Estimates, from a fitted model

Columns: ML-estimated linear thermal expansivity [10⁻⁶ K⁻¹]; ML-estimated modulus of compression [GPa]; ML-estimated formation enthalpy [eV/atom]; ML-estimated Debye temperature Θ_D [K]; ML-estimated volume per atom V₀ [Å³ per atom]
Rb3Cd4N2F5: 18.6, 50, -1.62, 243, 18.2
TiMn2Al: 14.0, 110, -0.39, 498, 14.2
Mn1 O6 Sc2 Zn1: 9.7, 190, -2.88, 548, 10.4
LaCr0.94Mg0.06O3: 8.9, 180, -3.20, 525, 11.7
MgSb (Pbca): 13.2, 42, -0.37, 248, 27
Al2 Ge2 O8 Sr1 (C2/c): 5.1, 80, -2.81, 428, 14.4
CaCu3Ti3.8Fe0.2O12: 9.4, 220, -2.56, 631, 10.1
Sm2NiO4: 11.6, 150, -3.02, 389, 12.6
Ti0.9Nb0.1: 9.9, 100, -0.02, 315, 17.6
LaCr0.95Al0.05O3: 9.0, 190, -3.21, 528, 11.7
B2 Os5 Si1: 6.8, 360, -0.20, 364, 11.8
Ag1 F8 Gd2 Li1: 17.0, 80, -3.60, 307, 13.3
Fe2 O8 Pb1 Si2: 6.5, 90, -2.28, 424, 12.6
C2 Nb1 Ti1: 7.6, 270, -0.89, 841, 10.7
Ga3Pt0.38P0.62: 13.5, 90, -0.34, 292, 18.3
Cu1 Hg2 In1 S4: 6.5, 61, -0.41, 201, 23